an amorphous SiO2–HfO2 dielectric stack incorporating a layer of Sc–Na–O with cation fractions of 50% Sc and 50% Na was studied in ML-r2SCAN (remark: a learned potential made the glass; this method failed a lab check; the HfO2 is largely crystalline), where its Vt shift equals -0.963 V. Within ML-r2SCAN+rVV10, amorphous Sc17As55Sb5Te23 (remark: a learned potential made the glass) is found to have a density (d) of 4.99 g/cm3. Within ML-r2SCAN+rVV10, the (100) surface of In2AlN3 (Imm2) is found to have an ionization energy of 5.44 eV. Within ML-r2SCAN, the CoAu–a-ZrO2 interface (remark: a learned potential made the glass; this method failed a lab check) is found to have an effective gate work function φm,eff of 4.68 eV. the Pb3Si–a-Al2O3 interface was studied in ML-r2SCAN (remark: a learned potential made the glass; this method failed a lab check), where its effective gate work function φm,eff equals 4.14 eV. Within ML-r2SCAN, Hg7Pb2P8Br6 (C2/m) is found to have a shear modulus of 16.9 GPa. Within ML-r2SCAN with HSE06 band edges, a N dopant on an O site (NO) in TeO2 (P212121) (Δμ at the growth limit of lowest defect ΔHf) (remark: further charges may be stable) is found to have a formation energy ΔEf with the Fermi level at the center of the bandgap of 2.83 eV. Within ML-r2SCAN, the (110) surface plane of TlMg2Li (Fm-3m) is found to have a γ_surf of 0.52 J/m².